{"formula": "C2/m ZnV2O6(10-1) on Pnma YInO3(100)", "xc": "ML-r2SCAN+rVV10", "shortest nearest-neighbour distance across the interface [Å]": 1.8}
{"formula": "orthorhombic SiB₃(010) on a tetragonal AlGaAs₂(001) [zincblende (100)] substrate", "xc": "ML-r2SCAN+rVV10", "shortest nearest-neighbour distance across the interface [Å]": 2.2}
{"formula": "trigonal Er₂O₂Se(011̄1) on a hexagonal HfB₂(101̄1) substrate", "xc": "ML-r2SCAN+rVV10", "shortest nearest-neighbour distance across the interface [Å]": 1.8}
{"formula": "tetragonal Sr₃SiO₅(110) on an orthorhombic GeF₂(100) substrate", "xc": "ML-r2SCAN+rVV10", "shortest nearest-neighbour distance across the interface [Å]": 1.8}
{"formula": "hexagonal Zr₂InN(0001) on a cubic TaN(100) substrate, lattice match 2", "xc": "ML-r2SCAN+rVV10", "shortest nearest-neighbour distance across the interface [Å]": 2.3}
{"formula": "orthorhombic GeS(001) on a rhombohedral CaCN₂(011̄2) substrate", "xc": "ML-r2SCAN+rVV10", "shortest nearest-neighbour distance across the interface [Å]": 2.3}
{"formula": "Fd-3m LaRh2(100) on P4/nmm NdOBr(001)", "xc": "ML-r2SCAN+rVV10", "shortest nearest-neighbour distance across the interface [Å]": 2.7}
{"formula": "P63/mmc Pm(0001) on Fm-3m Ir2P(111)", "xc": "ML-r2SCAN+rVV10", "shortest nearest-neighbour distance across the interface [Å]": 2.7}
{"formula": "orthorhombic InS(010) on a monoclinic ZrMo₂O₈(201̄) substrate", "xc": "ML-r2SCAN+rVV10", "shortest nearest-neighbour distance across the interface [Å]": 2.2}
{"formula": "hexagonal Y₅Si₃(0001) on a cubic K₂Pt(111) substrate", "xc": "ML-r2SCAN+rVV10", "shortest nearest-neighbour distance across the interface [Å]": 2.8}
{"formula": "Fm-3m Li2Te(111) on F-43m GaP(110)", "xc": "ML-r2SCAN+rVV10", "shortest nearest-neighbour distance across the interface [Å]": 2.5}
{"formula": "Pnma SnS(100) on F-43m InAs(110)", "xc": "ML-r2SCAN+rVV10", "shortest nearest-neighbour distance across the interface [Å]": 2.9}
{"formula": "hexagonal Dy(101̄1) on a hexagonal MoSe₂(0001) substrate", "xc": "ML-r2SCAN+rVV10", "shortest nearest-neighbour distance across the interface [Å]": 2.8}
{"formula": "cubic PdSb₂(111) on a cubic Na₂Te(111) substrate", "xc": "ML-r2SCAN+rVV10", "shortest nearest-neighbour distance across the interface [Å]": 2.8}
{"formula": "orthorhombic BaCu₂Se₂(100) on a cubic CaF₂(111) substrate", "xc": "ML-r2SCAN+rVV10", "shortest nearest-neighbour distance across the interface [Å]": 2.3}
{"formula": "cubic GaN(110) on a trigonal Si₃N₄(101̄0) substrate", "xc": "ML-r2SCAN+rVV10", "shortest nearest-neighbour distance across the interface [Å]": 1.7}
{"formula": "cubic FeCo(110) on a hexagonal Be(101̄0) substrate, lattice match 4", "xc": "ML-r2SCAN+rVV10", "shortest nearest-neighbour distance across the interface [Å]": 2.1}
{"formula": "tetragonal NbAs(001) on a tetragonal AlGaAs₂(112) [zincblende (110)] substrate", "xc": "ML-r2SCAN+rVV10", "shortest nearest-neighbour distance across the interface [Å]": 2.6}
{"formula": "tetragonal AgAlSe₂(110) on a rhombohedral NiBr₂(0001) substrate", "xc": "ML-r2SCAN+rVV10", "shortest nearest-neighbour distance across the interface [Å]": 3.6}
{"formula": "hexagonal WB₂(101̄2) on a tetragonal AlGaAs₂(001) [zincblende (100)] substrate", "xc": "ML-r2SCAN+rVV10", "shortest nearest-neighbour distance across the interface [Å]": 2.1}
{"formula": "rhombohedral Tl₂O(0001) on an orthorhombic InPO₄(001) substrate", "xc": "ML-r2SCAN+rVV10", "shortest nearest-neighbour distance across the interface [Å]": 2.6}
{"formula": "cubic NbIr₃(111) on a hexagonal MoP(0001) substrate", "xc": "ML-r2SCAN+rVV10", "shortest nearest-neighbour distance across the interface [Å]": 2.6}
{"formula": "cubic Au(100) on a cubic TiN(100) substrate, lattice match 2", "xc": "ML-r2SCAN+rVV10", "shortest nearest-neighbour distance across the interface [Å]": 2.6}
{"formula": "cubic HfB₁₂(100) on a cubic Ti₃InN(100) substrate", "xc": "ML-r2SCAN+rVV10", "shortest nearest-neighbour distance across the interface [Å]": 1.9}